Estimates, from a fitted model

Columns: ML-estimated elastic constant C33 [gigapascals]; ML-estimated Young's modulus [gigapascals]; ML-estimated thermal conductivity κ [W/(m K)]; ML-estimated enthalpy of formation [eV/atom]
Ga2Ta: 260 192 13.6 -0.21
Sr3Ge: 38 30.1 0.76 -0.43
Sc3Y4PO13: 290 196 2.67 -3.78
Mg0.3Sc0.7 (space group P63/mmc, No. 194): 90 75 12.9 -0.11
Ba2Mg2H2C4O13: 74 77 2.21 -2.27
SrNi0.06Ti0.94O3 (space group P4mm, No. 99): 280 249 6.9 -3.40
GaP0.1As0.9O4: 100 59 4.46 -1.87
Fe6GaTmGe5: 300 191 4.07 -0.29
Yb0.95Dy0.05C6: 170 240 26.8 -0.09
PRh: 310 219 15.4 -0.71
GaRhF6: 120 91 4.17 -2.33
Rb6Nd3GdTe9: 39 31.0 0.84 -1.51
Ti0.66Al1.34: 210 197 36.6 -0.42
SnC0.99Ir0.01: 240 210 79 0.48
W2LiCs3O8: 41 29.6 1.11 -2.36
CaCsOF: 80 68 1.40 -2.99
AlAsS4: 36 28.5 2.80 -0.58
W0.8Mo0.2Se2: 56 89 24.2 -0.67
Mg2Ce: 66 47.8 12.1 -0.12
InSbS4: 42 37.4 1.54 -0.40
TiK3IN2: 53 38.6 1.35 -1.00
Ti0.9Mn0.1B1.97: 440 530 58 -0.99
Sc3Sb: 130 104 6.5 -0.70
ZrRh2.9Ni0.1: 370 297 35.7 -0.71
Dy2Ge3O19Ti5: 280 180 2.33 -3.00
Te0.2S0.8O2: 33 26.4 1.82 -1.17
FeInF6: 80 59 4.12 -2.67
Zn2Se: 80 57 4.47 -0.47
TaZn2: 290 231 20.7 -0.15
Cr2YbB2C: 310 298 10.0 -0.47
SnNi2S4 (space group R-3, No. 148): 140 89 2.70 -0.49
KFeI3: 30 18.0 0.70 -0.92